Neural-network predictions for possibly hypothetical materials (not first-principles results):

ML-r2SCAN run on Ag1 Au2 Sr2 (space group Immm, No. 71) finished: rms Fermi velocity = 6.97 ×10⁵ m/s
ML-r2SCAN run on Er2Rh7B3 (space group P6/mmm) finished: lowest plasma frequency = 3.14 eV
ML-r2SCAN with spin–orbit coupling run on Bi4 H30 Mg1 Mo22 O12 (space group P-1, No. 2) finished: r2SCAN gap with the coupling = 0.53 eV
ML-r2SCAN+U run on O24 Sm9 V4 Y3 (space group Cmc21, No. 36) finished: isochoric specific heat at 298 K = 0.367 J/(g K)